Learned estimates of DFT results for known or invented materials (not simulated directly):

At the ML-r2SCAN+rVV10 level, I4/mmm Mn2Au(001) on Ibam Ba2ZnAs2(010) shows a d$_{min}$ (film–substrate) of 2.63 Å. According to ML-r2SCAN+rVV10, R-3m NaInS2(10-14) on I-42d SiO2(110) has a d$_{min}$ (film–substrate) of 2.04 Å.